ML estimates for known or invented materials:

Within ML-r2SCAN, BaYb6Si3B6O24F2 in P3m1 is found to have an energy harvesting figure of merit in the optimum orientation of 1.72 GPa.
monoclinic SnSr2OF6 in No. 9 was studied in ML-r2SCAN, where its energy harvesting figure of merit in the optimum orientation equals 1.09 GPa.
monoclinic Ge2InAlSe2S2 in No. 5 was studied in ML-r2SCAN, where its energy harvesting figure of merit in the optimum orientation equals 1.08 GPa.
orthorhombic ZnK2Si2O6 in No. 43 was studied in ML-r2SCAN, where its energy harvesting figure of merit in the optimum orientation equals 2.99 GPa.
Within ML-r2SCAN+U and HSE06, BaMnTeO6 in P312 is found to have an energy harvesting figure of merit in the optimum orientation of 2.16 GPa.
hexagonal sodium diselenide in No. 189 was studied in ML-r2SCAN+rVV10 and r2SCAN, where its energy harvesting figure of merit in the optimum orientation equals 0.11 GPa.
Within ML-r2SCAN, trigonal In3LaSrO7 in No. 145 is found to have an energy harvesting figure of merit in the optimum orientation of 3.47 GPa.
PrMg2TaN4 in Pmn21 was studied in ML-r2SCAN, where its energy harvesting figure of merit in the optimum orientation equals 14.09 GPa.